# ML estimates for known or invented materials

Formula	Method	n-type barrier height [eV]
CuZn(110) on rock salt-structured CaO(110)	ML-r²SCAN+rVV10 with HSE06 band edges	2.11